ML-r²SCAN predicts that Al2Ca9GePdRh7 (space group No. 19) has a plasma frequency of 2.29 eV.
ML-r²SCAN gives Sr2BiN2 (space group C2/m) a plasma frequency of 2.30 eV.
ML-r²SCAN predicts that TmGaAu2 (space group Pmmn) has a plasma frequency of 4.81 eV.
ML-r²SCAN predicts that Co5Ir2 (space group No. 12) has a plasma frequency of 5.17 eV.
ML-r²SCAN gives CsHf2Pd (space group No. 63) a plasma frequency of 2.61 eV.
ML-r²SCAN gives AsCuPd (space group No. 107) a plasma frequency of 6.50 eV.
ML-r²SCAN predicts that La7Ni2Se2 (space group Imm2) has a plasma frequency of 1.69 eV.
ML-r²SCAN gives B8SnZr4 (space group No. 65) a plasma frequency of 3.82 eV.